LaVO<sub>4</sub> in I4<sub>1</sub>/a, #88 was studied in ML-r2SCAN, quasi-harmonic to first order, where its mean linear thermal expansion at 300 K by r2SCAN equals 7.2 10⁻⁶/K. As<sub>3</sub>HTe<sub>5</sub> in Cmcm, #63 was studied in ML-r2SCAN, quasi-harmonic to first order, where its mean linear thermal expansion at 300 K by r2SCAN equals 22.0 10⁻⁶/K. Within ML-r2SCAN, quasi-harmonic to first order, ScCuGe in P2/m is found to have a mean linear thermal expansion at 300 K by r2SCAN of 12.9 10⁻⁶/K. Au<sub>6</sub>ZnIn in P4/mmm, #123 was studied in ML-r2SCAN, quasi-harmonic to first order, where its mean linear thermal expansion at 300 K by r2SCAN equals 20.4 10⁻⁶/K. Within ML-r2SCAN, quasi-harmonic to first order, Gd2TiAl4CoIr2 in P-6m2 is found to have a mean linear thermal expansion at 300 K by r2SCAN of 9.0 10⁻⁶/K. Within ML-r²SCAN, ZrCoGe in Pnma is found to have a mean linear thermal expansion at 300 K of 9.4 ppm/K. Within ML-r²SCAN, Er4Ni2InGe4 in C2/m is found to have a mean linear thermal expansion at 300 K of 12.0 ppm/K. Within ML-r²SCAN, Y<sub>2</sub>Mg<sub>7</sub>Al<sub>2</sub>SiNi<sub>2</sub> in I-4m2, #119 is found to have a mean linear thermal expansion at 300 K of 15.2 ppm/K. Ba3LuNi16As8 in P-4m2 was studied in ML-r2SCAN, quasi-harmonic to first order, where its mean linear thermal expansion at 300 K by r2SCAN equals 14.6 10⁻⁶/K. Within ML-r²SCAN, NbO in I4<sub>1</sub>md, #109 is found to have a mean linear thermal expansion at 300 K of 5.8 ppm/K. KNa<sub>3</sub>H<sub>12</sub>Si<sub>4</sub>O<sub>16</sub> in I4/m, #87 was studied in ML-r2SCAN, quasi-harmonic to first order, where its mean linear thermal expansion at 300 K by r2SCAN equals 21.4 10⁻⁶/K. Within ML-r2SCAN, quasi-harmonic to first order, HfPd<sub>3</sub> in Pm-3m, #221 is found to have a mean linear thermal expansion at 300 K by r2SCAN of 10.1 10⁻⁶/K. Dy5W(BO3)6 in P-1 was studied in ML-r2SCAN, quasi-harmonic to first order, where its mean linear thermal expansion at 300 K by r2SCAN equals 5.4 10⁻⁶/K. Al2Te2AsPO12 in P-1 was studied in ML-r2SCAN+U, where its mean linear thermal expansion at 300 K equals 7.5 ppm/K. Within ML-r2SCAN, quasi-harmonic to first order, ZrTiZn<sub>17</sub> in R3m, #160 is found to have a mean linear thermal expansion at 300 K by r2SCAN of 17.7 10⁻⁶/K. Within ML-r²SCAN, V<sub>3</sub>Sn<sub>2</sub> in I4/mmm, #139 is found to have a mean linear thermal expansion at 300 K of 12.2 ppm/K.